Machine-learning estimates, not calculations

Compound & Method & Remark & Work of separation [J/m²] \\
\hline
niobium diselenide (0001) [P63/mmc] covered by ruthenium dioxide (101) [P42/mnm] & ML-r2SCAN+rVV10 & - & 0.45 \\
hafnium triselenide (001) [P21/m] covered by Nb3Pt (110) [Pm-3n] & ML-r2SCAN+rVV10 & this method failed a lab check: work of separation & 2.58 \\
thallium bromide (110) [Pm-3m] covered by tin monoxide (001) [P4/nmm] & ML-r2SCAN+rVV10 & - & 0.34 \\
lithium antimonide (100) [Fm-3m] covered by titanium monoselenide (10-10) [P63/mmc] & ML-r2SCAN+rVV10 & this method failed a lab check: work of separation & 0.57 \\
nickel germanide (101) [Pnma] covered by PrMg2 (110) [Fd-3m] & ML-r2SCAN+rVV10 & - & 2.62 \\
TiPtSn (110) [F-43m] covered by LaMg2 (111) [Fd-3m] & ML-r2SCAN+rVV10 & this method failed a lab check: work of separation & 2.57 \\
Sr2ZnN2 (001) [I4/mmm] covered by Hf2Te (001) [C2/m] & ML-r2SCAN+rVV10 & this method failed a lab check: work of separation & 1.35 \\
I41/amd Mo2N(001) on I4/mmm In(001) & ML-r2SCAN+rVV10 & - & 2.01 \\
germanium (110) [Fd-3m] covered by aluminum phosphide (100) [F-43m] & ML-r2SCAN+rVV10 & - & 1.84 \\
NdZn (100) [Pm-3m] covered by TmIn3 (100) [Pm-3m] & ML-r2SCAN+rVV10 & - & 2.2 \\
film of ruthenium (0001) on silicon nitride (10−10) (α-silicon nitride type) & ML-r2SCAN+rVV10 & this method failed its lab check & 2.8 \\
CaZn2As2 (10-11) [P-3m1] covered by lanthanum oxyselenide (01-11) [P-3m1] & ML-r2SCAN+rVV10 & - & 1.1 \\